lithium tetrachlorogallate (No. 14) was studied in ML-r²SCAN, where its static relative permittivity equals 5.8.
Within ML-r²SCAN, Fe2Si2O7 (No. 1) is found to have a static relative permittivity of 10.
V2OF8 (No. 15) was studied in ML-r²SCAN+U and HSE06, where its static relative permittivity equals 5.0.
W3SnV2SrO17 (No. 198) was studied in ML-PBEsol+U, where its static relative permittivity equals 10.